Estimates, from a fitted model

Columns: ML-estimated band-gap energy [electron volts]; ML-estimated formation enthalpy [eV/atom]
AsK3O7W 4.16, -2.11
EuCd0.75Zn0.25GeSe4 2.17, -1.06
Gd5IO7 4.71, -3.63
Tl1.96Zn0.99Sn0.148Ge0.28Si0.592S4 2.50, -0.66
Cs2Hg2S7 2.52, -0.57
NiTb2Te4 0.36, -1.17
GeMnTe2 0.67, -0.34
Li0.86Ag0.14AlTe2 2.41, -0.77
Tl0.16Na1.84SrSnS4 2.93, -1.33
Br10CZn3 4.60, -0.78
Bi3Cl21Cs7Li3Mn 2.92, -1.80
Be3GaP5Rb6 1.71, -0.56
Ga6In32S21 1.06, -0.48
LiGa0.62In0.38S2 3.65, -1.17
BeLi2O4 3.98, -1.81
Dy6TlV2I3O22 3.06, -2.54
O7Rb2Y4 5.32, -3.37
SmAgSO 2.51, -2.15
La6S15Te2 2.20, -1.67
In0.89B0.11P 1.38, -0.28
SmZn0.94Co0.06TeO 1.84, -2.08
Al0.8As0.56Ga0.2Sb0.44 [F-43m, No. 216] 1.53, -0.41
Cu2OSe 1.09, -0.41
Cs1.75K0.25HfCl6 5.47, -2.34